Estimated by a model fitted to DFT

With ML-predicted HSE06, we obtain for the nearest-neighbour pair of one Mg atom in place of a host Ge atom and an interstitial Co atom in Ge-I a binding energy (positive if they attract) (Fermi level at the conduction band's bottom) of 0.82 eV.